Estimates, from a fitted model

Columns: ML-estimated energy gap [electron volts]; ML-estimated bulk modulus K [GPa]; ML-estimated zero-frequency dielectric constant; ML-estimated polycrystalline shear modulus [GPa]
LiSb<sub>3</sub>(AsO<sub>3</sub>)<sub>4</sub> = 3.6, 32, 12.3, 19
Tb<sub>0.03</sub>Tm<sub>1.97</sub>SO<sub>2</sub> = 4.6, 130, 13.1, 72
BaSmTlSe<sub>2.82</sub>S<sub>0.18</sub> = 1.9, 36, 18.2, 21
Er<sub>2</sub>(NbO<sub>4</sub>)<sub>3</sub> = 4.1, 160, 20.1, 61
strontium gallium oxide (Sr<sub>2</sub>GaO<sub>4</sub>) = 2.7, 120, 15.8, 54
Zn<sub>2</sub>H<sub>6</sub>C<sub>6</sub>N<sub>9</sub>F = 5.1, 17, 4.07, 7.4
N<sub>2</sub>GeSePdCl<sub>2</sub> = 2.0, 18, 7.0, 10
SrGa<sub>1.8</sub>In<sub>0.2</sub>GeSe<sub>6</sub> = 2.3, 38, 12.9, 19